{"formula": "Zn₀.₆₄In₀.₁₃Mg₀.₁₂Sn₀.₁₁O₁.₁₈ glass", "xc": "ML-r2SCAN+rVV10", "remark": "a learned potential made the glass", "formation energy [eV atom⁻¹]": -1.8}
{"formula": "non-crystalline Co₀.₅₇B₀.₂₆Ni₀.₀₉Hf₀.₀₈", "xc": "ML-DFT-r2SCAN", "remark": "a learned potential made the glass", "formation energy [eV atom⁻¹]": -0.1}
{"formula": "non-crystalline Ni₀.₆₆Zr₀.₃₄", "xc": "ML-DFT-r2SCAN", "remark": "a learned potential made the glass", "formation energy [eV atom⁻¹]": -0.3}
{"formula": "amorphous Al63Ti13Sr13Zr11 oxide", "xc": "ML-r2SCAN+rVV10", "remark": "a learned potential made the glass", "formation energy [eV atom⁻¹]": -3.3}